Compound	Symmetry	System	Functional	Result
Sb5Te11	R-3m	single Te ↔ Sb site swap, charge: 0	ML-r2SCAN	swap energy ΔE_swap for two nearby atoms 0.4 eV
AgHfS2	C2/m	(111) surface	ML-r2SCAN	surface energy γ 0.4 J m-2
Ca2Mg3O5	Cmc21	-	ML-HSE06	estimated band gap 5.2 eV
a-Sc18Si18Sr5.9O36.6N21.5	-	-	an ML model of a learned potential	mass density 3.5 g/cm^3